Surrogate-model predictions

surrogate r2SCAN+rVV10 predicts that P-31m Ta2N(10-10) on Ima2 Ca2Al2O5(010) (remark: this method failed a lab check: work of separation) has a work of separation (WoS) of 2.28 J/m².
surrogate r2SCAN+rVV10 gives Pnma ZrGe(110) on Pnma SrRuO3(010) a work of separation (WoS) of 3.43 J/m².
surrogate r2SCAN+rVV10 gives the ferroelectric orthorhombic ZrO2(110)/trigonal BaSb2O6(10-12) interface a work of separation (WoS) of 2.19 J/m².
surrogate r2SCAN+rVV10 predicts that F-43m CdTe(110) on Pnma YF3(111) has a work of separation (WoS) of 0.47 J/m².
surrogate r2SCAN+rVV10 gives the orthorhombic IrSi(011)/rutile RuO2(101) interface a work of separation (WoS) of 2.19 J/m².
surrogate r2SCAN+rVV10 predicts that the cubic ZrIr3(100)/kesterite Cu2ZnSnS4(100) interface (remark: this method failed a lab check: work of separation) has a work of separation (WoS) of 3.01 J/m².
surrogate r2SCAN+rVV10 gives P21/m ZrTe3(001) on I-42m Cu2CdSnS4(001) (remark: this method failed a lab check: work of separation) a work of separation (WoS) of 0.37 J/m².
surrogate r2SCAN+rVV10 predicts that Fm-3m Pd(111) on Pmmn Cu3Al(100) has a work of separation (WoS) of 4.01 J/m².
surrogate r2SCAN+rVV10 predicts that the L12 NbIr3(100)/bcc Li(100) interface has a work of separation (WoS) of 3.4 J/m².
surrogate r2SCAN+rVV10 predicts that Sc(0001) on TiO2(101) (anatase structure) (remark: this method failed a lab check: a work of adhesion's change between two substrates) has an interfacial cleavage energy of 2.86 J/m².
surrogate r2SCAN+rVV10 gives the hexagonal ZnS(0001)A [4H polytype]/rhombohedral Sb2Te3(0001) interface a work of separation (WoS) of 0.29 J/m².
surrogate r2SCAN+rVV10 gives F-43m ScNiSb(100) on Pm-3m BaSnO3(100) a work of separation (WoS) of 2.19 J/m².
surrogate r2SCAN+rVV10 predicts that the bcc Cs(110)/orthorhombic Pd3S(001) interface has a work of separation (WoS) of 1.29 J/m².
surrogate r2SCAN+rVV10 predicts that R-3m HgIn(01-12) on Fd-3m YRh2(100) has a work of separation (WoS) of 2.68 J/m².
surrogate r2SCAN+rVV10 gives the orthorhombic Ag2BaSnSe4(001)/trigonal GeO2(10-11) interface a work of separation (WoS) of 0.92 J/m².
surrogate r2SCAN+rVV10 gives Pt(111) on Al2O3(100) (β-gallia structure) (remark: this method failed a lab check: a work of adhesion's change between two substrates) an interfacial cleavage energy of 0.67 J/m².